Values estimated by a neural network for known or invented materials (not simulated directly).

Ta4VRu5 (#123)
functional: ML-DFT-r2SCAN
shear modulus: 84 GPa